At the ML-r2SCAN+rVV10 level, a-Si0.48C0.31N0.21 (mass density 2.501 g cm⁻³) (remark: a learned potential made the glass) shows a formation energy per atom of -0.1 eV atom⁻¹. At the ML-r2SCAN+rVV10 level, a-SiO2-Al2O3-K2O (27.2 mol% Al2O3 and 8.8 mol% K2O, balance SiO2) (remark: a learned potential made the glass) shows a formation energy per atom of -3.0 eV atom⁻¹. According to ML-r2SCAN+rVV10, a-Ta2O5-MgO (42.5 mol% MgO, balance Ta2O5) (remark: a learned potential made the glass) has a formation energy per atom of -3.0 eV atom⁻¹. At the ML-r2SCAN+rVV10 level, a-Ta2O5-Li2O-TiO2 (28.7 mol% Ta2O5 and 26.4 mol% Li2O, balance TiO2) (remark: a learned potential made the glass) shows a formation energy per atom of -3.0 eV atom⁻¹. At the ML-r2SCAN+rVV10 level, amorphous Si36N44C20 at 2.466 g/cm³ (remark: a learned potential made the glass) shows a formation energy per atom of -0.5 eV atom⁻¹. According to ML-r2SCAN+rVV10, a-HfO2-ZrO2-Al2O3-Y2O3 (31.1 mol% ZrO2, 14.4 mol% Al2O3 and 5.4 mol% Y2O3, balance HfO2) (remark: a learned potential made the glass) has a formation energy per atom of -3.6 eV atom⁻¹. According to ML-r2SCAN+rVV10, a-TiO2-ZrO2-Al2O3 (32.8 mol% ZrO2 and 13 mol% Al2O3, balance TiO2) (remark: a learned potential made the glass) has a formation energy per atom of -3.4 eV atom⁻¹. At the ML-r2SCAN+rVV10 level, amorphous Si51Hf27Ti22 oxynitride with 30% N (remark: a learned potential made the glass) shows a formation energy per atom of -2.6 eV atom⁻¹. At the ML-r2SCAN meta-GGA level, a-B21Si66Zr13 (remark: a learned potential made the glass) shows a formation energy per atom of 0.1 eV atom⁻¹. According to ML-r2SCAN+rVV10, a-B92N8 (mass density 2.094 g cm⁻³) (remark: a learned potential made the glass) has a formation energy per atom of 0.1 eV atom⁻¹. According to ML-r2SCAN+rVV10, a-Ge31Mg29Se28Si12 (remark: a learned potential made the glass) has a formation energy per atom of -0.5 eV atom⁻¹. At the ML-r2SCAN+rVV10 level, a-B0.61Hf0.39OxNy (N/(N+O) = 0.65) (remark: a learned potential made the glass) shows a formation energy per atom of -1.8 eV atom⁻¹. At the ML-r2SCAN+rVV10 level, amorphous In50Mg37Bi13 oxide (remark: a learned potential made the glass) shows a formation energy per atom of -2.1 eV atom⁻¹. According to ML-r2SCAN+rVV10, amorphous Si51Li42B7 oxide (remark: a learned potential made the glass) has a formation energy per atom of -2.8 eV atom⁻¹. At the ML-r2SCAN meta-GGA level, amorphous Fe67Sn19B10Mg4 (remark: a learned potential made the glass) shows a formation energy per atom of 0.2 eV atom⁻¹. According to ML-r2SCAN+rVV10, a-SiO2-Ta2O5-Y2O3 (17.1 mol% Ta2O5 and 9.5 mol% Y2O3, balance SiO2) (remark: a learned potential made the glass) has a formation energy per atom of -3.1 eV atom⁻¹.